# Properties predicted by machine learning for materials that may not exist (not calculations)

[ML-HSE06 with spin–orbit coupling] GaAs/In0.25Ga0.75As0.0625P0.9375, (001) orientation, at the in-plane lattice constant of In0.6875Ga0.3125P (remark: this method failed a lab check): ΔEc (In0.25Ga0.75As0.0625P0.9375 relative to GaAs) = 0.28 eV
[ML-hybrid DFT (HSE06)] Bi2Ge2O7 (P-1, triclinic): high-frequency dielectric constant = 4.16
[ML-r2SCAN+rVV10] Rh(110) [Fm-3m] grown on SnO2(100) [P42/mnm], coincidence cell 2 (remark: this method failed a lab check): interfacial work of separation = 1.96 J m⁻²
[ML-r2SCANh] Cd5Al5Sb3As2Se5 (P21, monoclinic) (remark: without LO-TO splitting): highest phonon wavenumber at q = 0 (without LO–TO splitting) = 376 cm⁻¹
[ML-DFT (r2SCAN)] Zn2PtPd (Pmma, orthorhombic): orientation-averaged linear expansion coefficient α(300 K) = 13.2 ppm/°C
[ML-DFT (r2SCAN)] Ni(Si) alloy at 550 K: grain boundary segregation free energy = -0.41 eV
[ML-DFT (r2SCAN)] BiZn2AgO4 (114) surface (I-42m, tetragonal): E_surf = 0.64 J m⁻²
[ML-r2SCAN+rVV10] Nb(100) [Im-3m] grown on W2C(111) [Pbcn] (remark: this method failed a lab check): interfacial work of separation = 5.35 J m⁻²
[ML-DFT (r2SCAN)] W6Li2Na4Se21 (R-3, rhombohedral): electronic part of the relative permittivity at the r²SCAN level = 7.28
[ML-r2SCAN+U] AlMn2CuO6 (P2/c, monoclinic): effective mass of a hole (m*h) = 4.0 m_0
[ML-r2SCAN+rVV10] CaAgNaCl4 (P1, triclinic): effective mass of a hole (m*h) = 3.6 m_0
[an ML model of a learned potential] amorphous Y-doped Ga2O3 (18 cation % Y): dens. = 4.44 g/cc
[ML-RPBE] ThTeS (P-62m), (0001) surface: E_ads(S) from RPBE = -0.12 eV
[ML-DFT (r2SCAN)] Al (Fm-3m), dilute La solute: solution energy relative to the elemental solute = 0.45 eV
[ML-r2SCAN with HSE06 band edges] Al7GaN8 (Cm, monoclinic), germanium substitutional on gallium (remark: further charges may be stable): charge-state transition level (+/0) referenced to the VBM = 4.76 eV
[ML-r2SCAN+rVV10] Tl2CaI8 (C2/m, monoclinic): electron effective mass = 0.50 m_0